These calculated values have been blurred a little, so none is exact

wurtzite ZnO, complex of F substituting for O and the Zn vacancy by approximate HSE06 -> depth of the 0/-1 level below the CBM 2.03 eV
HfZrO4 [Pc], substitutional Sc on the Hf site directly beside W occupying one Hf site, an ordered alloy by approximate HSE06 -> 0/-1 level below the conduction band minimum 1.86 eV
bixbyite Y2O3, silicon substituting for yttrium beside nitrogen at an oxygen site by approximate HSE06 -> depth of the +3/+2 level below the CBM 3.9 eV
wurtzite GaN, complex of C at a Ga site and O replacing a N atom by approximate HSE06 -> ε(+2/+1) measured down from the conduction band edge 0.33 eV
monoclinic HfO2, Ba on the Hf site next to Sc replacing a Hf atom by approximate HSE06 (remark: the host may rearrange around Ba_Hf–Sc_Hf(-1)) -> energy of the -1/-3 transition below the conduction band bottom 3.81 eV
bixbyite In2O3 [Ia-3], substitutional S on the O sublattice by approximate HSE06 (remark: the host may rearrange around S_O(+4); S_O(+4) may not be converged) -> energy of the +4/+2 transition below the conduction band bottom 1.6 eV
w-AlN, As_N substitution by approximate HSE06 (remark: As_N can rearrange into a lower defect) -> distance of the +3/+2 level below the conduction band 5.45 eV